Ag7NbF12 in R-3
functional: ML-r²SCAN
enthalpy of formation: -1.79 eV/atom